Estimates for ideal, clean interfaces

formula & functional & remark & interfacial work of separation [J m-2] \\
\hline
Ta$_{2}$AlC (0001) (P6$_{3}$/mmc)/La$_{2}$O$_{3}$ (01$\bar{1}$1) (P$\bar{3}$m1) & ML-predicted r2SCAN+rVV10 & this method failed a lab check: work of separation & 1.8 \\